Output of a DFT surrogate for real and hypothetical materials (not first-principles results):

[ML-r2SCAN] CoIn2Ga (space group P63/mmc): states at Fermi level with spin-orbit coupling = 0.41 per eV per atom
[ML-r2SCAN+rVV10] Ca7DyGa7Ni2As9 (space group F-43m): interband ε2 (1 eV) = 10
[ML-PBEsol] TlAgO2 (space group R-3m): states at Fermi level = 0.12 per eV per atom
[ML-r2SCAN] YBiZn2O2Se2 (space group P1): longitudinal sound speed = 3.9 km/s
[ML-DD-r2SCANH with spin-orbit coupling] Ag2Te2O7 (space group Cmc21): excess of the least direct gap over the band gap by DD-r2SCANH = 0.04 eV
[ML-HSE06 + SOC] GaAs/Zn0.75Mg0.25Se on MgS0.9375Te0.0625(001): estimated first layer's gap = 1.2 eV
[ML-r2SCAN+rVV10 with HSE06 band edges] Li3P (0001) (P63/mmc) contacted by HfB2 (0001) (P6/mmm) (remark: this method failed a lab check): hole barrier = 1.1 eV
[ML-r2SCAN] Ni2CoZn (space group Pmm2): interband ε2 (0.5 eV) = 64